These calculated values have been blurred a little, so none is exact.

Approximate r²SCAN E_seg (relative to bulk In0.5Al0.5As) for substitutional Mg on the Al, Ga or In site at the In0.5Al0.5As/In0.5Ga0.5As(001) heterointerface (1.44×10¹⁴/cm²): about -0.14 eV.
Property: solute segregation energy ΔE_seg referenced to a bulk-like site in Si; system: H_i at the Ge/Si(111) heterointerface (1.95×10¹⁴/cm²); approximate HSE value: about 0.0 eV.
According to approximate r²SCAN, the E_seg (relative to bulk Si0.25Ge0.75) for As substituting for Ge or Si at the interface of Ge grown on Si0.25Ge0.75(001) (0.79×10¹⁴/cm²) (remark: the alloy is an ordered stand-in) equals 0.03 eV.
Within the approximate HSE approximation, the solute segregation energy ΔE_seg referenced to a bulk-like site in Ge for Ge on (111) Si with Bi substitution for either Ge or Si at the interface (1.95×10¹⁴/cm²) takes the value -0.16 eV.
The predicted E_seg (relative to bulk Si0.5Ge0.5) for the Si0.5Ge0.5/Si(111) heterostructure with an interfacial Ge or Si atom replaced by Sn (1.95×10¹⁴/cm²) (remark: the alloy is an ordered stand-in), using approximate HSE, is about -0.03 eV.
Entry for F as an interstitial at the interface of In0.5Al0.5As on InP(001) (1.43×10¹⁴ per cm²): approximate HSE E_seg (relative to bulk InP) = -0.6 eV.
For the solute segregation energy ΔE_seg referenced to a bulk-like site in Si of interstitial Cl at the Si0.5Ge0.5/Si(001) interface (1.69×10¹⁴/cm²) (remark: the alloy is an ordered stand-in), approximate HSE yields about -0.13 eV.
With approximate HSE, the E_seg (relative to bulk InP) for Mn substituting for Ga or In at the In0.5Ga0.5As/InP(001) interface (1.43×10¹⁴/cm²) is about -0.15 eV.
The predicted E_seg (relative to bulk InP) for Ge substituting for Al or In at the In0.5Al0.5As/InP(001) interface (1.43×10¹⁴/cm²), using approximate HSE, is about -0.10 eV.
Here the E_seg (relative to bulk Si0.75Ge0.25) for interstitial H at the Si0.75Ge0.25/Si(110) interface (1.19×10¹⁴/cm²) (remark: the alloy is an ordered stand-in) is given by approximate r²SCAN as about 0.0 eV.
The approximate HSE prediction for the E_seg (relative to bulk Si0.5Ge0.5) of Be in place of Ge or Si at the interface of Si0.5Ge0.5 on Si(111) (1.95×10¹⁴ per cm²) (remark: the alloy is an ordered stand-in) is 0.1 eV.
For B substituting for Ge or Si at the interface of Ge grown on Si0.25Ge0.75(001) (0.79×10¹⁴/cm²) (remark: the alloy is an ordered stand-in), approximate r²SCAN gives the solute segregation energy ΔE_seg referenced to a bulk-like site in Ge as about 0.0 eV.
The approximate HSE solute segregation energy ΔE_seg referenced to a bulk-like site in Ge for Cu_i at the Ge/Si(110) heterointerface (1.59×10¹⁴/cm²) (remark: another sort of site lies lower) is about -0.3 eV.
The approximate r²SCAN prediction for the solute segregation energy ΔE_seg referenced to a bulk-like site in Si of In in place of Ge or Si at the interface of Si0.75Ge0.25 on Si(110) (1.19×10¹⁴ per cm²) (remark: the alloy is an ordered stand-in) is about 0.0 eV.
Approximate r²SCAN predicts the solute segregation energy ΔE_seg referenced to a bulk-like site in Si for the Si0.75Ge0.25/Si(110) heterostructure with an interfacial Ge or Si atom replaced by Sb (1.19×10¹⁴/cm²) (remark: the alloy is an ordered stand-in) to be -0.05 eV.
For a system consisting of substitutional O on the P site at the In0.5Al0.5P/In0.5Ga0.5P(001) interface (1.55×10¹⁴/cm²), the approximate r²SCAN E_seg (relative to bulk In0.5Al0.5P) is 0.05 eV.
